Machine-learning estimates for known or invented materials (not calculations).

Calculations on ZnV2O6 (C2/m) with ML-r2SCAN+rVV10 (remark: without LO-TO splitting) yield a highest zone-center phonon frequency of 950 cm-1.

With ML-DFT-r2SCAN, we obtain for AuC2Hf4S (P-6m2) (remark: without LO-TO splitting) a highest zone-center phonon frequency of 562 cm-1.

Calculations on S3SbSc (P21/c) with ML-r2SCAN+rVV10 (remark: without LO-TO splitting) yield a highest zone-center phonon frequency of 374 cm-1.

With ML-r2SCAN+U, we obtain for MnFeF5 (Cmcm) (remark: without LO-TO splitting) a highest zone-center phonon frequency of 590 cm-1.

With ML-r2SCAN+rVV10, we obtain for InS4Sb (P2/m) (remark: without LO-TO splitting) a highest zone-center phonon frequency of 345 cm-1.

With ML-DFT-r2SCAN, we obtain for Co3V3W2 (Ia-3d) (remark: without LO-TO splitting) a highest zone-center phonon frequency of 320 cm-1.

Calculations on Br18H4Mg3O4Sn12 (P-1) with ML-r2SCAN+rVV10 (remark: without LO-TO splitting) yield a highest zone-center phonon frequency of 2477 cm-1.

With ML-DFT-r2SCAN, we obtain for Au5Hf3 (P4/mmm) (remark: without LO-TO splitting) a highest zone-center phonon frequency of 161 cm-1.

With ML-r2SCAN+rVV10, we obtain for HgBr2 (R-3m) (remark: without LO-TO splitting) a highest zone-center phonon frequency of 165 cm-1.

Calculations on C12H30N2O14 (P-3m1) with ML-r2SCAN+rVV10 (remark: without LO-TO splitting) yield a highest zone-center phonon frequency of 3464 cm-1.

Calculations on CdFO3Ta (P21/c) with ML-DFT-HSE06 (remark: without LO-TO splitting) yield a highest zone-center phonon frequency of 921 cm-1.

Calculations on CoO4PTl (P21) with ML-r2SCAN+U (remark: without LO-TO splitting) yield a highest zone-center phonon frequency of 1130 cm-1.